Predictions of a model fitted to DFT for possibly hypothetical materials (not calculations):

## tetragonal CdZnGe₂P₄ (I-4), C dopant on a P site
ML-hybrid DFT (HSE06) results
remark: further charges may be stable
transition level above valence band (0/-1): 0.0 eV

## hexagonal Y₃CuZn₂Al₃(10-10) (P-62m)
ML-DFT (r2SCAN) results
work function: 3.1 eV